copper niobium sulfide (Cu₃NbS₄) [P4̄3m], Co interstitial (Coᵢ), under the most favorable growth conditions for the defect; ML-r2SCAN with HSE06 band edges (remark: further charges may be stable); formation energy with the Fermi level at midgap 1.94 eV